| Formula | Functional | Remark | Total dielectric constant (electronic + ionic) |
|---|---|---|---|
| amorphous Nb–La–Mg–O (17.6 at.% Nb, 12.2 at.% La, 4.1 at.% Mg and 66.2 at.% O) | ML-r2SCAN | a learned potential made the glass | 22.1 |
| amorphous Al–Si–O–N (23.8 at.% Al, 16.6 at.% Si, 41.1 at.% O and 18.5 at.% N) | ML-r2SCAN | a learned potential made the glass | 7.9 |